Neural-network predictions

orthorhombic C₈H₄N₄O₂Pb(001) [C222₁, No. 20], from the bulk band edges; ML-hybrid DFT (HSE06); ionization potential: 7.0 eV